A fitted model's guesses for materials that may not exist

According to ML-r2SCAN, F₆Li₈O (R3̄) has an effective mass of electrons of 0.77 m_e.
At the ML-r²SCAN+rVV10 level, C₆F₄O₂Rb₂ (P2₁/c) shows an effective mass of electrons of 3.5 m_e.
At the ML-r²SCAN+rVV10 level, Rb6SeS2 (P31m) shows an effective mass of electrons of 0.36 m_e.
At the ML-r2SCAN level, CuMnF6 (P-1) shows an effective mass of electrons of 3.5 m_e.
According to ML-r2SCAN, germanium tetrafluoride (GeF₄) (I4₁/a) has an effective mass of electrons of 0.68 m_e.
According to ML-r²SCAN+rVV10, C2H12F6N2Si (P-1) has an effective mass of electrons of 0.72 m_e.
According to ML-r²SCAN+rVV10, Cl₆PdTl₂ (Fm3̄m) has an effective mass of electrons of 0.56 m_e.
According to ML-r2SCAN, Sc4Zr3O12 (P-1) has an effective mass of electrons of 4.1 m_e.
At the ML-r²SCAN+U level, Y3ScCo4O14 (R-3) shows an effective mass of electrons of 1.91 m_e.
At the ML-r²SCAN+rVV10 level, As₂CuNa₃Rb₂ (P6₃/mmc) shows an effective mass of electrons of 0.192 m_e.
At the ML-r²SCAN+rVV10 level, Cs₄CuGaTe₄ (P4̄2m) shows an effective mass of electrons of 0.47 m_e.
According to ML-r2SCAN, O₁₀Sr₄Ti₃ (I4/mmm) has an effective mass of electrons of 0.66 m_e.
At the ML-r2SCAN level, AgCo₂S₄Tl (P1̄) shows an effective mass of electrons of 1.52 m_e.
At the ML-r²SCAN+U level, LiNdSnO4 (P1) shows an effective mass of electrons of 0.50 m_e.
At the ML-HSE06 with spin-orbit coupling where it matters, over all directions level, B₂PRb₂Se₈ (C2/m) shows an effective mass of electrons of 1.14 m_e.
According to ML-r²SCAN+rVV10, In₉La₂SbSe₁₈ (Cmc2₁) has an effective mass of electrons of 0.40 m_e.
At the ML-r2SCAN level, Ba2VMoN5 (Cmc21) shows an effective mass of electrons of 1.81 m_e.
According to ML-r²SCAN+rVV10, ZnAl2SnAs4 (I-42m) has an effective mass of electrons of 0.196 m_e.
At the ML-r2SCAN level, hexagonal lithium potassium sulfate shows an effective mass of electrons of 0.59 m_e.
According to ML-r²SCAN+rVV10, As₃Ge₂Li (Cc) has an effective mass of electrons of 0.188 m_e.
At the ML-r²SCAN+rVV10 level, Se₃Si (P4̄2₁m) shows an effective mass of electrons of 0.60 m_e.
According to ML-r2SCAN, Al₂F₇Na (P4₂/nmc) has an effective mass of electrons of 0.59 m_e.
According to ML-r²SCAN+rVV10, At₂Cl₃Tl₅ (C2/m) has an effective mass of electrons of 0.35 m_e.
At the ML-r²SCAN+U level, Cr₃Fe₂Mn₆O₃₀Si₃Sn₃ (P2₁) shows an effective mass of electrons of 7.3 m_e.
According to ML-r2SCAN, Lu₂Se₄Sr (Pnma) has an effective mass of electrons of 0.47 m_e.
At the ML-r²SCAN+rVV10 level, C₁₂H₁₀N₂NiO₄ (C2/c) shows an effective mass of electrons of 5.8 m_e.
According to ML-r²SCAN+U, AgCs₂F₈U (P2/m) has an effective mass of electrons of 22.1 m_e.
According to ML-r2SCAN, CaGa₂Mg₂P₄ (R3̄m) has an effective mass of electrons of 0.30 m_e.
At the ML-r²SCAN+rVV10 level, AlBiGaSe₄ (P4/nnc) shows an effective mass of electrons of 1.23 m_e.
According to ML-r²SCAN+rVV10, Cs₃Gd₃Ge₂P₁₂Se₂ (P4/nbm) has an effective mass of electrons of 0.67 m_e.
At the ML-r2SCAN level, AsBaFMg (P4/nmm) shows an effective mass of electrons of 0.42 m_e.
According to ML-r2SCAN, ordered Sn₀.₂₅Si₀.₇₅O₂ (P2₁/m) has an effective mass of electrons of 0.58 m_e.